Surrogate-model predictions

[ML-predicted r2SCAN+rVV10] MgAl2O4(110)/Ga2AsP(112) [zincblende (110)] interface: ideal work of separation = 1.16 J/m²
[ML-predicted r2SCAN+rVV10] Mo3Ge(110)/Nb5Ge3(110) interface: ideal work of separation = 4.86 J/m²
[ML-predicted r2SCAN+rVV10] NbIr(101)/IrF3(0001) interface (remark: this method failed a lab check: work of separation): ideal work of separation = 3.46 J/m²
[ML-predicted r2SCAN+rVV10] YPd3(111)/rhombohedral MoS2(0001) interface (remark: this method failed a lab check: work of separation): ideal work of separation = 1.26 J/m²
[ML-predicted r2SCAN+rVV10] Ta3AlC2(0001)/SrSb2O6(11-20) interface (remark: this method failed a lab check: work of separation): ideal work of separation = 4.3 J/m²
[ML-predicted r2SCAN+rVV10] Y2BiO2(001)/MgIn2S4(100) interface (remark: this method failed a lab check: work of separation): ideal work of separation = 2.82 J/m²
[ML-predicted r2SCAN+rVV10] Nb6C5(110)/GaAs(111)B interface (remark: this method failed a lab check: work of separation): ideal work of separation = 2.45 J/m²
[ML-predicted r2SCAN+rVV10] TaO2(100)/LiNbO2(0001) interface (remark: this method failed a lab check: work of separation): ideal work of separation = 1.15 J/m²
[ML-predicted r2SCAN+rVV10] TiAl3(112)/Sr3P2O8(01-12) interface (remark: this method failed a lab check: work of separation): ideal work of separation = 0.82 J/m²
[ML-predicted r2SCAN+rVV10] K(111)/Cr2AlC(0001) interface: ideal work of separation = 1.11 J/m²
[ML-predicted r2SCAN+rVV10] AgInSe2(101)/Ca2ZnN2(001) interface: ideal work of separation = 0.54 J/m²
[ML-predicted r2SCAN+rVV10] BeS(110)/Sr3SiO(100) interface: ideal work of separation = 0.68 J/m²